Properties predicted by machine learning (not calculations):

With ML-r2SCAN+rVV10, we obtain for Ba₆CoPt in Amm2, #38 an incompressibility of 12 GPa.

Calculations on Li4NBr in R-3m (at 300 K) with ML-r2SCAN yield a lattice thermal conductivity without isotope scattering of 4 W/m·K.

Calculations on Ca3ZnSi3Ir2 in P63mc with ML-r2SCAN yield an estimated E_g of 0.0 eV.

With ML-DD-RSH-CAM, we obtain for the F vacancy in ordered Sr₀.₅Ca₀.₅F₂ in Cmc2₁, #36 (remark: further charges may be stable) a (-/0) charge transition level above the VBM of 9.3 eV.

Calculations on amorphous silicon-tellurium-selenium (58 at.% Si, 13 at.% Te and 29 at.% Se) with ML-r2SCAN with HSE06's shift (remark: a learned potential made the glass; this method failed a lab check) yield an estimated Tauc bandgap E_g of 1.5 eV.

With ML-r2SCAN, we obtain for PdTe₂Se₄I₂(001) surface in P1̄, #2 an ionization potential of 5.7 eV.

With ML-HSE06 + spin-orbit coupling, we obtain for the junction between Al₀.₆₈₇₅In₀.₃₁₂₅P and Ga₀.₅₆₂₅Al₀.₄₃₇₅As (substrate: GaAs(001)) (remark: this method failed a lab check) a band offset VBM(first layer) − VBM(second layer) of -0.6 eV.

Calculations on the Au vacancy in Ag₃AuS₂ in I4₁32, #214 with ML-r2SCAN with HSE06 band edges (remark: further charges may be stable) yield a (-/0) charge transition level above the VBM of 0.1 eV.